- La3Au2Pd2 (Immm): ML-DFT-r2SCAN estimated E$_{gap}$ 0.00 eV